Within ML-r2SCAN+rVV10, the (201) surface of SbLaSe [C2/m] is found to have a surface energy per unit area of 0.69 J m⁻².